crystal & space group & functional & formation enthalpy with spin-orbit coupling [eV/atom] \\
\hline
monoclinic Cs15Y2Lu3U10S45 & Cm & ML-r2SCAN+rVV10 & -1.7 \\
orthorhombic Hf3Fe4Zn2Si2 & Immm & ML-r²SCAN & -0.3 \\
monoclinic La4Fe5Zn3 & Pm & ML-r²SCAN & 0.0 \\
HfZr8RhAu2 & Pm-3m & ML-r²SCAN & -0.4 \\